Machine-learning estimates, not calculations

crystal; method; remark; interfacial work of separation [J m⁻²]
P63/mmc Ti2AlN(10-10) on I4/mmm Ba2ZrO4(110); ML-r2SCAN+rVV10; this method failed a lab check: work of separation; 1
Hf(10-11) (P6_3/mmc)/BiOI(001) (P4/nmm); ML-r2SCAN+rVV10; this method failed a lab check: work of separation; 0.9
HfMo2(100) (Fd-3m)/Cu3Au(110) (Pm-3m); ML-r2SCAN+rVV10; -; 3.8
RuAl(110) on Ga2O3(11−20) (corundum structure); ML-r2SCAN+rVV10; this method failed a lab check: a work of adhesion's change between two substrates; 2.5
P6/mmm ThNi2(10-10) on P-3m1 Ag2BaS2(10-11); ML-r2SCAN+rVV10; this method failed a lab check: work of separation; 1.6
NbRh3(100) (Pm-3m)/RhSi(110) (P2_13); ML-r2SCAN+rVV10; -; 4.1
Fm-3m PtIn2(111) on P63/mmc Tc(10-10); ML-r2SCAN+rVV10; -; 2.8
P4/mmm MnIr(110) on Fm-3m VH2(111); ML-r2SCAN+rVV10; -; 3.6
TbMg(110) (Pm-3m)/Gd3NbO7(100) (Cmcm); ML-r2SCAN+rVV10; this method failed a lab check: work of separation; 1.7
ScAl3(100) (Pm-3m)/Ba2ZnO3(001) (C2/c); ML-r2SCAN+rVV10; this method failed a lab check: work of separation; 1.3
P63/mmc Hf(10-10) on Cmcm Hf3AlN(001); ML-r2SCAN+rVV10; -; 3.7
AgIn5Se8(001) (P-42m)/FeSe2(101) (Pnnm); ML-r2SCAN+rVV10; -; 0.6
Ag(110) (Fm-3m)/ThCl4(100) (I4_1/amd); ML-r2SCAN+rVV10; this method failed a lab check: work of separation; 0.3
FePt(001) (P4/mmm)/Cu(111) (Fm-3m); ML-r2SCAN+rVV10; -; 3.8
CuS2(110) (Pa-3)/Nb(110) (Im-3m); ML-r2SCAN+rVV10; -; 4.1
NiAl(111) (Pm-3m)/Ca(111) (Fm-3m); ML-r2SCAN+rVV10; -; 2.9
PbI2(0001) (P6_3mc) [4H polytype]/4H SiC(0001)B; ML-r2SCAN+rVV10; -; 0.6
Ti2O3(01-12) (R-3c)/Ir2P(110) (Fm-3m); ML-r2SCAN+rVV10; -; 2.2
Co(0001) (P6_3/mmc)/ScAlN2(010) (Pmc2_1) [wurtzite (10-10)]; ML-r2SCAN+rVV10; this method failed a lab check: work of separation; 2
Ti5Se4(110) (I4/m)/BaS3(001) (P-42_1m); ML-r2SCAN+rVV10; this method failed a lab check: work of separation; 1.2
Ir(100) (Fm-3m)/W(110) (Im-3m); ML-r2SCAN+rVV10; -; 7.2
Pca21 ZrO2(100) on Fm-3m LaN(100); ML-r2SCAN+rVV10; -; 1.9
Cu2SnTe3(010) (Imm2)/TiAlN2(001) (P4/mmm) [rock salt (100)]; ML-r2SCAN+rVV10; -; 1.1
Ti3Al(0001) (P6_3/mmc)/LaOF(001) (P4/nmm); ML-r2SCAN+rVV10; this method failed a lab check: work of separation; 1.5
Ni2Si(100)/Pt(111) interface; ML-r2SCAN+rVV10; this method has passed no lab check, and failed one on pairs that react; 4
Ni2Si(100) (Pnma)/Zr2Se(110) (Pnnm); ML-r2SCAN+rVV10; -; 3.9
VB(101)/Ir(111) interface; ML-r2SCAN+rVV10; this method has passed no lab check, and failed one on pairs that react; 4.6
TiN(100) (Fm-3m)/LuRh2(100) (Fd-3m); ML-r2SCAN+rVV10; -; 2.1
P-3m1 PtS2(0001) on I4122 CdAs2(100); ML-r2SCAN+rVV10; -; 0.5
CdF2(110)/CuZn(110) interface; ML-r2SCAN+rVV10; this method failed a lab check: a work of adhesion's change between two substrates; 1.1
Pn-3m Ag2O(110) on F-43m ZnSe(110); ML-r2SCAN+rVV10; -; 1.1
C49-structured TiSi2(001)/CuPd(110) interface; ML-r2SCAN+rVV10; this method has passed no lab check, and failed one on pairs that react; 3.7